Machine-learning estimates, not calculations

Task: estimate the ML-estimated hybrid DFT (HSE06) result for a carbon-on-silicon antisite adjacent to iron at an interstitial site in 4H-SiC.
Answer: binding energy (positive if they attract) (C_Si(0) + Fe_i(0) → C_Si–Fe_i(0)) 0.91 eV

Q: What does ML-hybrid DFT (HSE06) give for sodium replacing hafnium adjacent to an oxygen-on-hafnium antisite in monoclinic HfO<sub>2</sub> (P2<sub>1</sub>/c, No. 14)?
A: The binding energy (positive if they attract) (Na_Hf(-1) + O_Hf(0) → Na_Hf–O_Hf(-1)) is 1.71 eV.

Q: What does estimated hybrid DFT (HSE06) give for Fe on Al's site next to Na on Al's site in alpha-Al2O3 (R-3c)?
A: The binding energy (positive if they attract) (Fe_Al(0) + Na_Al(0) → Fe_Al–Na_Al(0)) is 1.33 eV.